# Estimates from a network trained on simulations for known or invented materials (not simulated directly)

We ran ML-HSE06 + spin-orbit coupling on GaAs/In0.6875Al0.3125P on a (001) InP substrate (remark: this method failed a lab check) and found that its conduction band offset of In0.6875Al0.3125P with respect to GaAs is 0.5 eV. When In0.75Al0.25P/AlAs0.625Sb0.375 on GaAs(110) is calculated with ML-HSE06 + spin-orbit coupling (remark: this method failed a lab check), the conduction band offset of AlAs0.625Sb0.375 with respect to In0.75Al0.25P is -0.2 eV. When GaAs0.75Sb0.25/Hg0.25Zn0.75S0.875Te0.125 on a (001) GaAs substrate is calculated with ML-HSE06 + spin-orbit coupling (remark: this method failed a lab check), the conduction band offset of Hg0.25Zn0.75S0.875Te0.125 with respect to GaAs0.75Sb0.25 is -0.3 eV. When In0.3125Ga0.6875As/GaAs0.875Sb0.125 on a (110) InP substrate is calculated with ML-HSE06 + spin-orbit coupling (remark: this method failed a lab check), the conduction band offset of GaAs0.875Sb0.125 with respect to In0.3125Ga0.6875As is 0.1 eV. When GaAs0.875Sb0.125/GaAs0.625P0.375 on a (001) GaAs substrate is calculated with ML-HSE06 + spin-orbit coupling (remark: this method failed a lab check), the conduction band offset of GaAs0.625P0.375 with respect to GaAs0.875Sb0.125 is 0.2 eV. When AlP/Al0.3125Ga0.6875As0.1875P0.8125 on a (001) GaP substrate is calculated with ML-HSE06 + spin-orbit coupling (remark: this method failed a lab check), the conduction band offset of Al0.3125Ga0.6875As0.1875P0.8125 with respect to AlP is 0.4 eV. When CdS0.0625Se0.9375/AlAs0.125Sb0.875 on a (001) GaSb substrate is calculated with ML-HSE06 + spin-orbit coupling (remark: this method failed a lab check), the conduction band offset of AlAs0.125Sb0.875 with respect to CdS0.0625Se0.9375 is 1.2 eV. When GaP0.375Sb0.625/In0.25Ga0.75As0.25Sb0.75 on a (001) GaAs substrate is calculated with ML-HSE06 + spin-orbit coupling (remark: this method failed a lab check), the conduction band offset of In0.25Ga0.75As0.25Sb0.75 with respect to GaP0.375Sb0.625 is -0.2 eV. When Al0.5Ga0.5P/GaAs0.1875P0.8125 on a (001) GaP substrate is calculated with ML-HSE06 + spin-orbit coupling (remark: this method failed a lab check), the conduction band offset of GaAs0.1875P0.8125 with respect to Al0.5Ga0.5P is 0.3 eV. When Al0.875Ga0.125As0.875P0.125/In0.8125Al0.1875As on a (001) In0.25Ga0.75As substrate is calculated with ML-HSE06 + spin-orbit coupling (remark: this method failed a lab check), the conduction band offset of In0.8125Al0.1875As with respect to Al0.875Ga0.125As0.875P0.125 is -0.5 eV. We ran ML-HSE06 + spin-orbit coupling on GaAs0.75P0.25/ZnS0.5625Te0.4375 on a (001) GaAs substrate (remark: this method failed a lab check) and found that its conduction band offset of ZnS0.5625Te0.4375 with respect to GaAs0.75P0.25 is 0.3 eV. When InAs0.75P0.25/In0.0625Al0.75Ga0.1875As on a (001) InP substrate is calculated with ML-HSE06 + spin-orbit coupling (remark: this method failed a lab check), the conduction band offset of In0.0625Al0.75Ga0.1875As with respect to InAs0.75P0.25 is 0.8 eV. When In0.5625Ga0.4375As/InAs0.4375P0.5625 on a (001) GaSb substrate is calculated with ML-HSE06 + spin-orbit coupling (remark: this method failed a lab check), the conduction band offset of InAs0.4375P0.5625 with respect to In0.5625Ga0.4375As is 0.2 eV. When Si0.09375Ge0.90625/MgS0.875Te0.125 on a (110) InSb substrate is calculated with ML-HSE06 + spin-orbit coupling (remark: this method failed a lab check), the conduction band offset of MgS0.875Te0.125 with respect to Si0.09375Ge0.90625 is 1.2 eV. We ran ML-HSE06 + spin-orbit coupling on AlP/GaAs0.1875P0.8125 on AlAs0.75P0.25(001) (remark: this method failed a lab check) and found that its conduction band offset of GaAs0.1875P0.8125 with respect to AlP is 0.5 eV. When Si0.9375Sn0.0625/In0.0625Al0.75Ga0.1875As on a (001) Si0.375Ge0.625 substrate is calculated with ML-HSE06 + spin-orbit coupling (remark: this method failed a lab check), the conduction band offset of In0.0625Al0.75Ga0.1875As with respect to Si0.9375Sn0.0625 is 0.5 eV. When In0.8125Ga0.1875As/In0.0625Al0.9375As0.375Sb0.625 on InP(001) is calculated with ML-HSE06 + spin-orbit coupling (remark: this method failed a lab check), the conduction band offset of In0.0625Al0.9375As0.375Sb0.625 with respect to In0.8125Ga0.1875As is 1.1 eV. When In0.5Ga0.5As0.9375Sb0.0625/In0.625Al0.375As0.75Sb0.25 on a (001) InP substrate is calculated with ML-HSE06 + spin-orbit coupling (remark: this method failed a lab check), the conduction band offset of In0.625Al0.375As0.75Sb0.25 with respect to In0.5Ga0.5As0.9375Sb0.0625 is 0.4 eV. We ran ML-HSE06 + spin-orbit coupling on Zn0.25Mg0.75S0.4375Te0.5625/In0.6875Al0.3125As on a (001) GaSb substrate (remark: this method failed a lab check) and found that its conduction band offset of In0.6875Al0.3125As with respect to Zn0.25Mg0.75S0.4375Te0.5625 is -1.0 eV. We ran ML-HSE06 + spin-orbit coupling on Zn0.3125Mg0.6875S0.875Se0.125/Hg0.5625Zn0.4375Se on a (110) GaAs substrate (remark: this method failed a lab check) and found that its conduction band offset of Hg0.5625Zn0.4375Se with respect to Zn0.3125Mg0.6875S0.875Se0.125 is -1.5 eV. When In0.8125Ga0.1875As0.6875P0.3125/In0.5Ga0.5As on InP(001) is calculated with ML-HSE06 + spin-orbit coupling (remark: this method failed a lab check), the conduction band offset of In0.5Ga0.5As with respect to In0.8125Ga0.1875As0.6875P0.3125 is 0.0 eV. We ran ML-HSE06 + spin-orbit coupling on In0.625Ga0.375As0.875Sb0.125/InAs on In0.9375Ga0.0625As(110) (remark: this method failed a lab check) and found that its conduction band offset of InAs with respect to In0.625Ga0.375As0.875Sb0.125 is 0.0 eV. When GaAs0.25P0.75/Al0.125Ga0.875P on GaAs(001) is calculated with ML-HSE06 + spin-orbit coupling (remark: this method failed a lab check), the conduction band offset of Al0.125Ga0.875P with respect to GaAs0.25P0.75 is -0.1 eV. We ran ML-HSE06 + spin-orbit coupling on In0.1875Al0.0625Ga0.75As/Al0.375Ga0.625As0.5P0.5 on GaP(001) (remark: this method failed a lab check) and found that its conduction band offset of Al0.375Ga0.625As0.5P0.5 with respect to In0.1875Al0.0625Ga0.75As is 0.1 eV. We ran ML-HSE06 + spin-orbit coupling on GaSb/In0.6875Al0.3125As0.1875Sb0.8125 on GaSb(001) (remark: this method failed a lab check) and found that its conduction band offset of In0.6875Al0.3125As0.1875Sb0.8125 with respect to GaSb is 0.0 eV. When In0.375Ga0.625As0.875Sb0.125/MgSe0.75Te0.25 on a (001) InP substrate is calculated with ML-HSE06 + spin-orbit coupling (remark: this method failed a lab check), the conduction band offset of MgSe0.75Te0.25 with respect to In0.375Ga0.625As0.875Sb0.125 is 1.0 eV. We ran ML-HSE06 + spin-orbit coupling on MgS0.5Se0.25Te0.25/InP on a (001) Hg0.6875Cd0.3125Se substrate (remark: this method failed a lab check) and found that its conduction band offset of InP with respect to MgS0.5Se0.25Te0.25 is -1.0 eV. We ran ML-HSE06 + spin-orbit coupling on AlAs0.375Sb0.625/In0.1875Al0.8125As0.4375Sb0.5625 on a (001) In0.875Al0.125As substrate (remark: this method failed a lab check) and found that its conduction band offset of In0.1875Al0.8125As0.4375Sb0.5625 with respect to AlAs0.375Sb0.625 is 0.1 eV. We ran ML-HSE06 + spin-orbit coupling on In0.6875Al0.3125As0.6875Sb0.3125/In0.5Al0.5As0.3125P0.6875 on a (001) In0.28Al0.72As substrate (remark: this method failed a lab check) and found that its conduction band offset of In0.5Al0.5As0.3125P0.6875 with respect to In0.6875Al0.3125As0.6875Sb0.3125 is 0.3 eV. When GaAs/In0.5Al0.5P on a (001) InP substrate is calculated with ML-HSE06 + spin-orbit coupling (remark: this method failed a lab check), the conduction band offset of In0.5Al0.5P with respect to GaAs is 0.4 eV. We ran ML-HSE06 + spin-orbit coupling on Si0.375Ge0.59375Sn0.03125/Ge on a (110) Si substrate (remark: this method failed a lab check) and found that its conduction band offset of Ge with respect to Si0.375Ge0.59375Sn0.03125 is 0.1 eV. We ran ML-HSE06 + spin-orbit coupling on AlAs/In0.1875Al0.1875Ga0.625As on In0.5Al0.5As0.375P0.625(001) (remark: this method failed a lab check) and found that its conduction band offset of In0.1875Al0.1875Ga0.625As with respect to AlAs is -0.2 eV.